Surrogate-model predictions

ML-predicted HSE06 gives Zn on Ge's site next to interstitial Ge in germanium a binding energy associated with Zn_Ge(-2) + Ge_i(+2) → Zn_Ge–Ge_i(0) of 1.9 eV. surrogate HSE06 predicts that Si on P's site next to interstitial Ni in cubic GaP has a Fermi-level-dependent binding energy at the valence band's top of 1.06 eV.